Machine-learning estimates, not calculations

According to surrogate r2SCAN+rVV10, rocksaline MgMoN2(10-10) deposited on rhombohedral aluminum carbide (0001) has a work of separation (WoS) of 1.7 J/m².
According to surrogate r2SCAN+rVV10, orthorhombic dicobalt silicide (001) deposited on monoclinic Pt3Si(11-1) has a work of separation (WoS) of 3.8 J/m².
At the surrogate r2SCAN+rVV10 level, Pm-3m TiRe(111) on Fd-3m SrPd2(111) shows a work of separation (WoS) of 2.6 J/m².
At the surrogate r2SCAN+rVV10 level, tetragonal tin dioxide (110) deposited on orthorhombic Ag2GeS3(100) shows a work of separation (WoS) of 0.4 J/m².
At the surrogate r2SCAN+rVV10 level, P42/mnm Ti2N(210) on P21/c Co2Al9(101) shows a work of separation (WoS) of 3.8 J/m².
At the surrogate r2SCAN+rVV10 level, the dinickel silicide (100) (Co2Si type)–titanium aluminide (101) interface (remark: this method has passed no lab check, and failed one on pairs that react) shows an interfacial cleavage energy of 3.7 J/m².
At the surrogate r2SCAN+rVV10 level, spinel zinc thioaluminate (110) deposited on monoclinic arsenic trisulfide (010) shows a work of separation (WoS) of 0.3 J/m².
According to surrogate r2SCAN+rVV10, Imm2 Cu2SnTe3(010) on Fm-3m TaC(100) has a work of separation (WoS) of 0.8 J/m².